{"formula": "AgAlF₆Sr", "sg": "P3̄1c, trigonal", "xc": "ML-GW (G0W0@r²SCAN)", "estimated band gap [eV]": 7.07}
{"formula": "C₁₄H₁₆N₆MgTe₄S₂", "sg": "P1̄, triclinic", "xc": "ML-HSE06 hybrid DFT", "estimated band gap [eV]": 2.08}
{"formula": "C₁₃H₁₂Br₂O₅", "sg": "P2₁, monoclinic", "xc": "ML-HSE06 hybrid DFT", "estimated band gap [eV]": 4.26}
{"formula": "Y2TiS5", "sg": "Pnma", "xc": "ML-HSE06 hybrid DFT", "estimated band gap [eV]": 1.75}
{"formula": "Hg₄SiTe₄", "sg": "Pbam, orthorhombic", "xc": "ML-HSE06 hybrid DFT", "estimated band gap [eV]": 0.96}
{"formula": "Cl₁₆Ga₅GeISr₂U₂", "sg": "P2/m, monoclinic", "xc": "ML-HSE06 hybrid DFT", "estimated band gap [eV]": 2.69}
{"formula": "H₃₄O₁₄Tl₂₄", "sg": "P1̄, triclinic", "xc": "ML-HSE06 hybrid DFT", "estimated band gap [eV]": 1.51}
{"formula": "AlBr₂Cl₆FrMn", "sg": "P2₁/c, monoclinic", "xc": "ML-HSE06 hybrid DFT", "estimated band gap [eV]": 1.17}
{"formula": "CuK₂Te₄V", "sg": "Fddd, orthorhombic", "xc": "ML-HSE06 hybrid DFT", "estimated band gap [eV]": 1.09}
{"formula": "H₆Li₃Rh", "sg": "Pnma, orthorhombic", "xc": "ML-HSE06 hybrid DFT", "estimated band gap [eV]": 3.68}
{"formula": "C₁₂H₄Al₂O₂Cl₄", "sg": "Pmc2₁, orthorhombic", "xc": "ML-HSE06 hybrid DFT", "estimated band gap [eV]": 2.53}
{"formula": "Ag₃O₈PdSc₃", "sg": "C2/m, monoclinic", "xc": "ML-HSE06 hybrid DFT", "estimated band gap [eV]": 2.37}
{"formula": "Na3Ce2AgTe6", "sg": "C2/m", "xc": "ML-HSE06 hybrid DFT", "estimated band gap [eV]": 1.00}
{"formula": "GaIO₆Pb", "sg": "P312, trigonal", "xc": "ML-HSE06 hybrid DFT", "estimated band gap [eV]": 3.19}
{"formula": "Gd₂MgO₄", "sg": "Fd3̄m, cubic", "xc": "ML-HSE06 hybrid DFT", "estimated band gap [eV]": 4.94}
{"formula": "Sr10C5S3N10O2", "sg": "Cc", "xc": "ML-HSE06 hybrid DFT", "estimated band gap [eV]": 4.35}
{"formula": "As₅Ge₃₂K₂₇", "sg": "P1, triclinic", "xc": "ML-DD-r²SCANH", "estimated band gap [eV]": 1.86}
{"formula": "AsRbS₆", "sg": "C2/c, monoclinic", "xc": "ML-HSE06 hybrid DFT", "estimated band gap [eV]": 2.77}
{"formula": "RuSiSnY₂", "sg": "C2/m, monoclinic", "xc": "ML-HSE06 hybrid DFT", "estimated band gap [eV]": 0.00}
{"formula": "Cu₅P₇H₃₃C₁₀Br₇N₃", "sg": "P1̄, triclinic", "xc": "ML-HSE06 hybrid DFT", "estimated band gap [eV]": 2.75}
{"formula": "Bi2O2(SO3)", "sg": "P1", "xc": "ML-HSE06 hybrid DFT", "estimated band gap [eV]": 3.28}
{"formula": "Bi₂O₆SnSr", "sg": "R3, rhombohedral", "xc": "ML-HSE06 hybrid DFT", "estimated band gap [eV]": 4.13}
{"formula": "Bi₄Te₇V", "sg": "P3̄m1, trigonal", "xc": "ML-HSE06 hybrid DFT", "estimated band gap [eV]": 1.00}
{"formula": "GaRh₆Ti₅", "sg": "P4/mmm, tetragonal", "xc": "ML-HSE06 hybrid DFT", "estimated band gap [eV]": 0.00}
{"formula": "B₂BaNaO₆Sc", "sg": "R3̄, rhombohedral", "xc": "ML-HSE06 hybrid DFT", "estimated band gap [eV]": 5.90}
{"formula": "BeMgTe₂", "sg": "I4̄2d, tetragonal", "xc": "ML-evGW0", "estimated band gap [eV]": 3.68}
{"formula": "Bi₂F₂OSr₂Ti₂", "sg": "I4/mmm, tetragonal", "xc": "ML-HSE06 hybrid DFT", "estimated band gap [eV]": 0.00}
{"formula": "Cd₂I₅K", "sg": "C2/m, monoclinic", "xc": "ML-HSE06 hybrid DFT", "estimated band gap [eV]": 3.07}
{"formula": "Ca8Ti16Sb4PbO48", "sg": "Fmm2", "xc": "ML-HSE06 hybrid DFT", "estimated band gap [eV]": 3.57}
{"formula": "CuPtS₃", "sg": "Pnma, orthorhombic", "xc": "ML-HSEsol", "estimated band gap [eV]": 0.05}
{"formula": "Bi₇Ca₁₄O₄₅Sb₉", "sg": "P1̄, triclinic", "xc": "ML-DD-r²SCANH with spin-orbit coupling", "estimated band gap [eV]": 2.61}
{"formula": "KMnS₃U", "sg": "Cmcm, orthorhombic", "xc": "ML-HSE06 hybrid DFT", "estimated band gap [eV]": 0.13}